Surrogate-model predictions

Ge(110) on a ScAl$_3$N$_4$(010) [wurtzite (11-20)] substrate / estimated r2SCAN+rVV10 / interfacial work of separation 1.64 J m-2
InTaO$_4$(010) on a TaON(100) substrate / estimated r2SCAN+rVV10 / interfacial work of separation 2.04 J m-2